Approximate values from a learned model for possibly hypothetical materials (not first-principles results).

| formula | method | remark | W$_{sep}$ [J/m2] |
|---|---|---|---|
| bilayer Sc$_{2}$Se$_{2}$O$_{7}$F$_{2}$ | ML-r2SCAN+rVV10 | this method failed a lab check | 0.372 |